Rough figures, taken from calculations and perturbed at random.

Method: approximate HSE06 + SOC; property: CBO (InAs0.625P0.375 relative to Hg0.3125Mg0.6875Se); structure: Hg0.3125Mg0.6875Se/InAs0.625P0.375 on InP(110) (remark: this method failed a lab check: barrier for electrons); value: about -0.1 eV.
Turning to LaScO3/BiScO3 on a (001) BiScO3 substrate, the approximate dielectric-dependent hybrid + SOC VBO (LaScO3 relative to BiScO3) amounts to about -0.9 eV.
The work per unit area to separate the interface without relaxation obtained with approximate r²SCAN for an Y3Ta/amorphous HfO2 gate stack (remark: a learned potential made the glass) is 4.16 J/m².
We report the approximate r²SCAN migration barrier in all three dimensions for vacancy-mediated gold diffusion on the platinum sublattice in fcc platinum as about 0.94 eV.
Question: For β-Al0.5Ga1.5O3/β-Al1.25In0.25Ga0.5O3 on a (001) β-Ga2O3 substrate, what is the CBO (β-Al1.25In0.25Ga0.5O3 relative to β-Al0.5Ga1.5O3) in approximate dielectric-dependent hybrid + SOC? Answer: about 0.2 eV.
The value we adopt for the approximate PBE0 donor level (+/0) above Ev of the carbon-germanium pair (C_Si–Ge_Si) in beta-silicon nitride is 0.73 eV.
